Machine-learning estimates for known or invented materials (not first-principles results).

BCrO<sub>4</sub>Sn [Pnma] by ML-r2SCAN+U -> vib. free energy (200 K) 81.5 meV per atom
CaGa<sub>6</sub>Pt<sub>4</sub> [P-6m2] by ML-r2SCAN -> density of states at the Fermi level 0.354 per eV per atom
Ag<sub>5</sub>BePb<sub>2</sub> [P-4m2] by ML-r2SCAN -> (ρλ)_max (worst transport axis) 18.3 ×10⁻¹⁶ Ω m²
GePtSc<sub>2</sub> [P2<sub>1</sub>/m] by ML-r2SCAN -> 700–1350 nm absorption cross section per volume of a sphere in water in the small-particle limit 3.98 μm²/μm³